Surrogate-model predictions

monoclinic HfO2 in P21/c, In on Hf's site next to interstitial Ni by surrogate HSE06 (remark: shallow levels aren't counted) → (+1/0) donor level above the valence band 2.51 eV